Learned estimates of DFT results for materials that may not exist (not simulated directly).

Task: estimate the ML-DFT (r2SCAN) result for amorphous Zr46Hf33Pb21 oxide (remark: a learned potential made the glass).
Answer: static k value 22.2

Q: What does ML-DFT (r2SCAN) give for 62ZnO·29.3MgO·8.7Al2O3 glass (remark: a learned potential made the glass)?
A: The static k value is 10.7.

Task: estimate the ML-DFT (r2SCAN) result for amorphous Zn63Si24W13 oxide (remark: a learned potential made the glass).
Answer: static k value 10.2

Q: What does ML-DFT (r2SCAN) give for amorphous Hf53Pd47 oxynitride with 43% N (remark: a learned potential made the glass)?
A: The static k value is 23.2.

Task: estimate the ML-DFT (r2SCAN) result for amorphous Si48Ga45Zn7 oxide (remark: a learned potential made the glass).
Answer: static k value 6.87

Task: estimate the ML-DFT (r2SCAN) result for 47.3Li2O·34.5In2O3·18.2SnO2 glass (remark: a learned potential made the glass).
Answer: static k value 13.2

Q: What does ML-DFT (r2SCAN) give for 46.9SiO2·29.6ZnO·11.7B2O3·11.7La2O3 glass (remark: a learned potential made the glass)?
A: The static k value is 9.7.

Q: What does ML-DFT (r2SCAN) give for La10Ge31Se59 glass (remark: a learned potential made the glass)?
A: The static k value is 14.4.

Q: What does ML-DFT (r2SCAN) give for Hf0.78Si0.13Ge0.09O1.106N0.596 glass (remark: a learned potential made the glass)?
A: The static k value is 19.3.

Task: estimate the ML-DFT (r2SCAN) result for Ti0.69Si0.31O1.479N0.347 glass (remark: a learned potential made the glass).
Answer: static k value 18.5

Q: What does ML-DFT (r2SCAN) give for Al0.77Ti0.23O0.791N0.55 glass (remark: a learned potential made the glass)?
A: The static k value is 13.4.

Task: estimate the ML-DFT (r2SCAN) result for Al19Ga18Te50Se13 glass (remark: a learned potential made the glass).
Answer: static k value 13.6

Task: estimate the ML-DFT (r2SCAN) result for amorphous Ba52Al33Hf12Ta3 oxynitride with 22% N (remark: a learned potential made the glass).
Answer: static k value 14.5

Q: What does ML-DFT (r2SCAN) give for Zr0.47La0.27Si0.26O1.403N0.308 glass (remark: a learned potential made the glass)?
A: The static k value is 20.1.

Task: estimate the ML-DFT (r2SCAN) result for amorphous Sn39Si31Ag15Zn15 oxide (remark: a learned potential made the glass).
Answer: static k value 10.9

Task: estimate the ML-DFT (r2SCAN) result for 56B2O3·36Nb2O5·8Y2O3 glass (remark: a learned potential made the glass).
Answer: static k value 10.6